{"formula": "Ba-Pt-Ag-Ga compound Ba6PtAgGa", "sg": "P312, trigonal", "xc": "ML-r2SCAN", "mean interband ε″ (800–2500 nm)": 26.6}
{"formula": "Tm3Ni6Zn2", "sg": "Im-3m", "xc": "ML-r2SCAN", "mean interband ε″ (800–2500 nm)": 44.4}
{"formula": "Sr-Al-Sn compound Sr3Al4Sn4", "sg": "Immm, orthorhombic", "xc": "ML-r2SCAN", "mean interband ε″ (800–2500 nm)": 24.0}
{"formula": "Hf3Zn3Sb8", "sg": "F222", "xc": "ML-r2SCAN+rVV10", "mean interband ε″ (800–2500 nm)": 29.2}
{"formula": "lanthanum nickel phosphide (La2Ni6P3)", "sg": "P-62m, hexagonal", "xc": "ML-r2SCAN", "mean interband ε″ (800–2500 nm)": 37.6}
{"formula": "La-Ir-Pd compound La2Ir3Pd", "sg": "R-3m, rhombohedral", "xc": "ML-r2SCAN", "mean interband ε″ (800–2500 nm)": 50.7}
{"formula": "lanthanum tin scandium selenide (La4SnScSe2)", "sg": "P2/m, monoclinic", "xc": "ML-r2SCAN+rVV10", "mean interband ε″ (800–2500 nm)": 20.9}
{"formula": "Sr2LaSn4P8Pd6", "sg": "Fddd", "xc": "ML-r2SCAN", "mean interband ε″ (800–2500 nm)": 21.0}
{"formula": "Ca5NbTe3Rh4Au2", "sg": "Amm2, orthorhombic", "xc": "ML-r2SCAN", "mean interband ε″ (800–2500 nm)": 19.6}
{"formula": "La8AgAl2", "sg": "Immm", "xc": "ML-r2SCAN", "mean interband ε″ (800–2500 nm)": 54.3}
{"formula": "Eu2MgTlGaPd9", "sg": "P3m1, trigonal", "xc": "ML-r2SCAN", "mean interband ε″ (800–2500 nm)": 40.3}
{"formula": "Ca-Pt-In compound Ca2PtIn6", "sg": "P-3m1, trigonal", "xc": "ML-r2SCAN", "mean interband ε″ (800–2500 nm)": 51.4}
{"formula": "Sr-Mn-Ag-Ga compound SrMnAgGa2", "sg": "I-4m2, tetragonal", "xc": "ML-r2SCAN", "mean interband ε″ (800–2500 nm)": 25.5}
{"formula": "Pd-Cu-Co compound PdCu2Co2", "sg": "C2/c, monoclinic", "xc": "ML-r2SCAN", "mean interband ε″ (800–2500 nm)": 45.9}
{"formula": "Rh-In-Sn compound Rh3In2Sn", "sg": "P6_3/mmc, hexagonal", "xc": "ML-r2SCAN", "mean interband ε″ (800–2500 nm)": 28.7}
{"formula": "Y18Cr3InGe5Mo2", "sg": "P4/mbm", "xc": "ML-r2SCAN", "mean interband ε″ (800–2500 nm)": 29.8}
{"formula": "Sc-Ru-Ir-In compound Sc3RuIr3In2", "sg": "P-62m, hexagonal", "xc": "ML-r2SCAN", "mean interband ε″ (800–2500 nm)": 37.8}
{"formula": "platinum manganese germanide (Pt2MnGe)", "sg": "Cmcm, orthorhombic", "xc": "ML-r2SCAN", "mean interband ε″ (800–2500 nm)": 22.5}
{"formula": "ordered Ti0.5Zr0.5Ni", "sg": "Cmcm, orthorhombic", "xc": "ML-r2SCAN", "mean interband ε″ (800–2500 nm)": 43.7}
{"formula": "CaRhGe3", "sg": "I4mm", "xc": "ML-r2SCAN", "mean interband ε″ (800–2500 nm)": 46.9}
{"formula": "molybdenum rhodium arsenide (MoRhAs2)", "sg": "P6_3/mmc, hexagonal", "xc": "ML-r2SCAN", "mean interband ε″ (800–2500 nm)": 22.3}
{"formula": "Ba-Al-Ga compound Ba6Al2Ga", "sg": "Fmmm, orthorhombic", "xc": "ML-r2SCAN+rVV10", "mean interband ε″ (800–2500 nm)": 25.0}
{"formula": "W-Co-Pd-Pt compound WCoPdPt", "sg": "I-4m2, tetragonal", "xc": "ML-r2SCAN", "mean interband ε″ (800–2500 nm)": 42.2}
{"formula": "iron palladium copper germanide (FePd4CuGe2)", "sg": "P4/mmm, tetragonal", "xc": "ML-r2SCAN", "mean interband ε″ (800–2500 nm)": 35.1}
{"formula": "Ru-Au-Zn compound RuAu2Zn4", "sg": "Cmmm, orthorhombic", "xc": "ML-r2SCAN", "mean interband ε″ (800–2500 nm)": 34.8}
{"formula": "Dy-Ta-Sn compound DyTaSn", "sg": "P-62m, hexagonal", "xc": "ML-r2SCAN", "mean interband ε″ (800–2500 nm)": 23.6}
{"formula": "Pd-Cu-Ga compound Pd5CuGa6", "sg": "Cmmm, orthorhombic", "xc": "ML-r2SCAN", "mean interband ε″ (800–2500 nm)": 29.6}
{"formula": "Mg-Au-Al compound Mg6AuAl5", "sg": "Cmmm, orthorhombic", "xc": "ML-r2SCAN", "mean interband ε″ (800–2500 nm)": 43.4}
{"formula": "Sr10Ti2AgBi3N3", "sg": "P4/mmm, tetragonal", "xc": "ML-r2SCAN+rVV10", "mean interband ε″ (800–2500 nm)": 7.5}
{"formula": "Mg2Sc4Ga15Fe8Sn3", "sg": "R-3m", "xc": "ML-r2SCAN", "mean interband ε″ (800–2500 nm)": 40.2}
{"formula": "calcium platinum iridium phosphide (CaPtIrP2)", "sg": "I4/m, tetragonal", "xc": "ML-r2SCAN", "mean interband ε″ (800–2500 nm)": 23.4}
{"formula": "Mg-Ni-Ga compound MgNiGa4", "sg": "Pmma, orthorhombic", "xc": "ML-r2SCAN", "mean interband ε″ (800–2500 nm)": 48.5}